Machine-learning estimates for known or invented materials (not simulated directly)

When the (110) GaHg surface (No. 123) is calculated with ML-DFT (r2SCAN), the work function is 4.17 eV.

We ran ML-DFT (r2SCAN) on the (310) Hf4As5O surface (No. 71) and found that its work function is 4.52 eV.

We ran ML-r²SCAN+rVV10 on the (010) surface of Zn3Sc4Sb2 (P-1) and found that its work function is 4.11 eV.

When the (01-12) surface of Rb3KBa2Cu2 (P-3m1) is calculated with ML-DFT (r2SCAN), the work function is 2.12 eV.

We ran ML-DFT-PBEsol on the (111) CoHf2 surface (No. 225) and found that its work function is 3.62 eV.

We ran ML-DFT (r2SCAN) on the (010) MgAu4Zn2Ga surface (No. 8) and found that its work function is 4.55 eV.

We ran ML-DFT (r2SCAN) on the (010) surface of Hf2AgN (Cmcm) and found that its work function is 4.57 eV.

We ran ML-DFT (r2SCAN) on the (010) Co9Y8Sb2 surface (No. 7) and found that its work function is 3.29 eV.